Estimates, from a fitted model

# ML-estimated bulk modulus B [GPa]; ML-estimated room-temperature thermal conductivity [W/(m K)]; ML-estimated volume per atom [Å³]
CuNi2Se3: 90, 7.5, 16.94
CrTeCl (Pmmn, No. 59): 21, 3.4, 24.6
ZrSe0.752S0.188: 110, 7.6, 19.93
Ti2Te: 80, 4.1, 19.30
Fe3P0.62S0.38: 150, 3.7, 11.88
CuFe2Se3: 38, 5.0, 21.0
ScRuSi0.98Sn0.02: 160, 9, 15.73
BeGa2O4: 210, 13, 9.24
CaGd2Al2O7: 180, 3.0, 11.07
BaPH3O4: 36, 1.8, 12.53
NbCr2SbO8: 190, 5.1, 10.77
R-3c Mg1.7Cu0.3O3: 140, 6.3, 9.96
Ag2Bi: 73, 22, 21.4
Cu2Fe2O5: 150, 6.2, 10.66
TlSc5O8: 150, 3.5, 12.64
Ge0.75Sn0.25O2: 230, 27, 10.07
ZnSiSe3: 39, 1.7, 23.6
SrZnRuO4: 140, 2.5, 12.67
Pr2ScSi2PO11: 140, 2.2, 12.31
Cs6PtS4: 20, 0.60, 36.6
IrV4: 220, 38, 13.63
Mg0.962Al0.0735Ga0.0245Si0.94O2.989: 150, 7.0, 10.20
BaSi4N2: 80, 5.7, 17.15
SiNdPd: 110, 6.6, 20.5